# Surrogate-model predictions for materials that may not exist (not first-principles results)

[ML-r2SCAN+rVV10] Fm-3m NbN(100) on Fd-3m Ge(100), fit 4 (remark: this method failed a lab check): work of separation = 1.5 J/m²
[ML-r2SCAN+rVV10 with HSE06 band edges] BaS8 (P2/c, monoclinic), Cl_S defect, at the chemical potential limit most favorable to the defect (remark: further charges may be stable): formation energy with Fermi level in mid gap = 0.9 eV
[ML-r²SCAN] Zr2Si–Ga2AsSb(001) interface: interface energy = 0.2 J/m²
[ML-r2SCAN with HSE06's shift] a-Te0.58Sn0.22Ti0.2 (remark: a learned potential made the glass; this method failed a lab check): estimated Tauc gap = 0.8 eV
[ML-r2SCAN with HSE06 band edges] Ba2MoN4Zn (Pmmn, orthorhombic), V_Mo defect, at the chemical potential limit most favorable to the defect (remark: further charges may be stable): formation energy with Fermi level in mid gap = 3.7 eV
[ML-r2SCAN with HSE06 band edges] CaGa3LaS7 (P2_1, monoclinic), Mg_Ga defect (remark: further charges may be stable): transition level above valence band (0/-1) = 0.8 eV
[ML-r²SCAN] KTiAs (P4/nmm): shear modulus = 12 GPa
[ML-r²SCAN] amorphous SiO2/HfO2 with an oxide layer of 50% Lu and 50% Nd (remark: a learned potential made the glass; this method failed a lab check; the HfO2 is largely crystalline): threshold shift = -0.42 V